Approximate values from a learned model for known or invented materials (not calculations):

1. As1 Ga1 Ge1 Te1 (space group P3m1): ML-r2SCAN+rVV10 conduction-band effective mass 0.234 m_0
2. iridium/aluminum nitride (000-1) Schottky contact: ML-r2SCAN with HSE06 band edges (remark: this method failed a lab check) Schottky barrier to the conduction band 3.06 eV
3. Al1 Cu3 S4(101) (space group I-42m): ML-r2SCAN+rVV10 E<sub>surf</sub> 0.78 J m⁻²
4. PrPd2As (space group Pnma): ML-DFT (PBEsol) bulk elastic modulus 121 GPa
5. Au3 Dy1 Sb4 Sm2(001) (space group I-42d), from the bulk band edges: ML-HSE06 hybrid DFT (remark: 4f levels left out) ionization energy 4.84 eV
6. Cu1 Sn1 Ti1 (space group P6<sub>3</sub>mc): ML-r2SCAN meta-GGA bulk resistivity at room temperature 61 μΩ cm
7. Sb (space group R-3m), dilute-limit Cr incorporation: ML-r2SCAN+rVV10 enthalpy of solution from the pure element 1.01 eV
8. non-crystalline SiO (atomic ratio Si:O = 59:41, ρ = 2.301 g/cm³): ML-r2SCAN meta-GGA (remark: a learned potential made the glass) low-frequency dielectric constant 10.0